# ML estimates for known or invented materials (not first-principles results)

Calculations on BaRaSr2Y2Bi2Sb2 (space group P4/mbm) with ML-r2SCAN+rVV10 yield an elastic constant C11 of 72 GPa.
Calculations on Pb2CdO(SO3)2ClF (space group P21) with ML-r2SCAN meta-GGA yield an elastic constant C11 of 77 GPa.
With ML-r2SCAN meta-GGA, we obtain for La2Rh4AuGe3 (space group P-4m2) an elastic constant C11 of 181 GPa.
Calculations on Ca12MgPt6 (space group Im-3) with ML-r2SCAN meta-GGA yield an elastic constant C11 of 62 GPa.